Machine-learning estimates for possibly hypothetical materials (not calculations):

| compound | space group | case | method | remark | result |
|---|---|---|---|---|---|
| amorphous AlTaO<sub>x</sub> (Al:Ta = 60:40) | - | - | ML-r²SCAN+rVV10 | a learned potential made the glass | formation energy -3.1 eV/atom |
| Bi<sub>2</sub>CoSnS<sub>6</sub> | P-1, No. 2 | - | ML-r²SCAN+U+rVV10 | - | formation energy -0.4 eV/atom |
| Al<sub>0.5625</sub>Ga<sub>0.4375</sub>Sb/Hg<sub>0.125</sub>Mg<sub>0.875</sub>Se heterostructure, coherently strained to (001)-oriented Zn<sub>0.25</sub>Cd<sub>0.75</sub>Se | - | - | ML-HSE06 with spin–orbit coupling | this method failed a lab check | hole barrier from Al<sub>0.5625</sub>Ga<sub>0.4375</sub>Sb into Hg<sub>0.125</sub>Mg<sub>0.875</sub>Se 2.0 eV |
| YB3O6 | Ibam | Nd on Y's site | ML-r²SCAN with HSE06 band edges | further charges may be stable; 4f levels left out | (0/+1) level relative to the valence band maximum 0.7 eV |